Predictions of a model fitted to DFT

ML-r2SCAN+rVV10 with HSE06 band edges predicts that P-62m TaN(10-10) on Pbam Bi2Al4O9(100), fit 2 (remark: this method failed a lab check) has an n-type SBH of 0.76 eV.
ML-r2SCAN+rVV10 with HSE06 band edges predicts that P63mc MoN(10-10) on F-43m InAs(100) (remark: this method failed a lab check) has an n-type SBH of -0.19 eV.
ML-r2SCAN+rVV10 with HSE06 band edges predicts that F4̄3m ZnS(110) contacted by P6₃/m Nb₃Se₄(101̄0), fit 3 (remark: this method failed a lab check) has an n-type SBH of 1.13 eV.
ML-r2SCAN+rVV10 with HSE06 band edges gives F4̄3m CdSe(110) contacted by P3̄m1 TiTe₂(0001) (remark: this method failed a lab check) an n-type SBH of 0.35 eV.
ML-r2SCAN+rVV10 with HSE06 band edges predicts that Pnma YF₃(010) contacted by Fm3̄m TaC(100) (remark: this method failed a lab check) has an n-type SBH of 2.70 eV.
ML-r2SCAN+rVV10 with HSE06 band edges gives F4̄3m SiC(110) contacted by P6₃/mmc Ti(101̄1) (remark: this method failed a lab check) an n-type SBH of 0.42 eV.
ML-r2SCAN+rVV10 with HSE06 band edges gives Fm3̄m Rb₂PbCl₆(111) contacted by Fm3̄m Au(111) (remark: this method failed a lab check) an n-type SBH of 0.08 eV.
ML-r2SCAN+rVV10 with HSE06 band edges predicts that Pbca ZnSb(001) contacted by Cmcm TiSi₂(021) (remark: this method failed a lab check) has an n-type SBH of 0.48 eV.
ML-r2SCAN+rVV10 with HSE06 band edges gives Fd3̄m MgAl₂O₄(110) contacted by Fddd TiSi₂(111) (remark: this method failed a lab check) an n-type SBH of 3.06 eV.
ML-r2SCAN+rVV10 with HSE06 band edges predicts that 4H SiC(0001)B contacted by I4/mmm TiGa₃(001), fit 3 (remark: this method failed a lab check) has an n-type SBH of 1.38 eV.
ML-r2SCAN+rVV10 with HSE06 band edges predicts that Cmc2₁ Si₂N₂O(110) contacted by P4̄2₁c Pd₄S(100), fit 2 (remark: this method failed a lab check) has an n-type SBH of 4.43 eV.
ML-r2SCAN+rVV10 with HSE06 band edges gives P31c Si₃N₄(101̄0) contacted by P2₁/m HfTe₃(001) (remark: this method failed a lab check) an n-type SBH of 4.87 eV.
ML-r2SCAN+rVV10 with HSE06 band edges gives I4/mmm Bi₂O₂Se(112) contacted by Fm3̄m Pt(111) (remark: this method failed a lab check) an n-type SBH of -0.13 eV.
ML-r2SCAN+rVV10 with HSE06 band edges gives Fm3̄m ZrO₂(110) contacted by P4₂/mnm RuO₂(100) (remark: this method failed a lab check) an n-type SBH of 2.58 eV.
ML-r2SCAN+rVV10 with HSE06 band edges predicts that I4₁/a BaWO₄(001) contacted by R3̄m LiPb(101̄1) (remark: this method failed a lab check) has an n-type SBH of 0.82 eV.
ML-r2SCAN+rVV10 with HSE06 band edges predicts that Fd3̄m MgIn₂S₄(100) contacted by Fm3̄m Pd(100) (remark: this method failed a lab check) has an n-type SBH of 0.50 eV.